Pt(001)–Ta-terminated tungsten carbide-type TaN(10−11) interface
functional: ML-r2SCAN+rVV10
equilibrium interface separation deq: 2.0 Å

Yb2Zn17 (R-3m)
functional: ML-r2SCAN
reflectance dip wavelength: 629 nm

SnS2(0001) (P-3m1) grown on BaSnO3(110) (Pm-3m), lattice match 3
functional: ML-r2SCAN+rVV10
shortest interatomic distance across the interface: 2.9 Å

Ga4Cu7SnAu4 (No. 216)
functional: ML-r2SCAN
plasmonic figure of merit −ε′/ε″ at 633 nm: 0.8

SrLaSiSnO6 (No. 1)
functional: ML-r2SCAN+U and HSE06
effective e33 along the optimum direction: 1.1 C/m²

Ba2Pd4SnGa3 (No. 115)
functional: ML-r2SCAN
volume-normalised absorption cross-section of a small spherical particle in water over 400–700 nm: 33 μm²/μm³

CuScO2 (R-3m), at 300 K
functional: ML-r2SCAN
κph with boundary scattering for 100 nm grains: 12 W/mK

Ba4BiSbI2 (No. 10)
functional: ML-r2SCAN+rVV10 shifted to the HSE06 gap
threshold energy for direct absorption of 10 per micrometer: 2.0 eV

Li2Pr7Sb3N10 (No. 62)
functional: ML-r2SCAN+rVV10
remark: 4f levels left out
predicted Eg (with SOC): 0.1 eV

Sr4NiPd3In4N4 (No. 49)
functional: ML-r2SCAN
density: 6.7 g/cm3

MnRuPtZn (No. 216)
functional: ML-r2SCAN
mean sound velocity vm: 3.0 km s⁻¹

Bi2S6O21 (No. 25)
functional: ML-r2SCAN+rVV10
44 component of the elastic stiffness tensor in Voigt notation: 21 GPa

CaIrGa3 (No. 107)
functional: ML-r2SCAN+rVV10
density: 7.7 g/cm3

CaMg11Hg12Se24 (No. 6)
functional: ML-HSEsol
density: 5.9 g/cm3

Zr6C2SnSe3 (C2/m)
functional: ML-r2SCAN
Im ε_inter at ħω = 3 eV: 10

Rb4Na2MnFe2F15 (No. 1)
functional: ML-r2SCAN+U
33 component of the elastic stiffness tensor in Voigt notation: 70 GPa